Q: What does ML-DFT (r2SCAN) give for Ra2Si (I4/mmm)?
A: The ΔH<sub>f</sub> is -0.23 eV/atom.